Estimates, from a fitted model

For each compound: ML-estimated incompressibility [GPa]; ML-estimated volume per atom [Å³]; ML-estimated shear modulus [GPa]
Ba2Sr3Nb4O15 (P-3m1) is 115 13.9 60
Pd₁.₅Ni₂Sn₁.₅ (P4₂/mnm) is 154 14.9 52
Ca1 Si1 Zn1 is 60 21 42.4
Cl4 Ge1 Rb2 is 13.3 32 7.1
Sr2IrS4 is 69 23 28.1
SiC₁.₀₁₇B₀.₀₀₇₅Sn₀.₀₀₇₅ is 214 10.4 183
Al1 K3 O3 is 48.8 17.5 19.1
PtNi4Sb12 is 103 22 44.2
Al2 Si1 is 77 18.1 35.4
C2 Ho2 Ni1 is 128 15.1 61
Ir₀.₄₃Ru₀.₅₇ is 327 13.8 194
Pr1 Ru4 Si12 is 170 14.9 100
Ga2 K2 S5 is 24.6 25 12.6
Rh₀.₈₇Ru₀.₁₃ is 266 13.7 149
O6 Ta5 is 269 11.5 121
F1 Mn1 Na2 O4 P1 is 69 12.0 34.4
Zr₀.₆Ti₀.₄O₂ (P4₂/mnm) is 180 11.6 98
Cs3ZnH5 is 10.8 24 8.5
Cu1 Li1 is 46.6 13.3 17.4
Mo1 Ru1 V1 is 254 14.2 94
K₁.₅₅Cs₀.₄₅MgSi₂O₆ is 65 14.4 37.8
C2 Hg1 Na2 O6 is 49.3 12.3 17.8
Mn4 P12 Y1 is 135 14.4 106
Na4SiS4 is 28.6 22 13.2
Ga₁.₁₃As₀.₈₇Se₀.₃ is 66 23 39.4
Pd₀.₉₅Pt₀.₀₅ is 199 14.9 49.1
Cr₀.₂₅TaIn₀.₇₅O₄ is 201 11.7 87
SiSeI4Cl4 is 9.0 36 4.52
BaRuGe3 is 72 21 39.2
TiFe₀.₁₉₉₅Rh₀.₄₆₅₅Co₀.₅Sb is 138 17.2 65
YAl2.83Si0.17 is 81 19.3 55
Fe2 Ni1 S4 is 79 15.7 38.7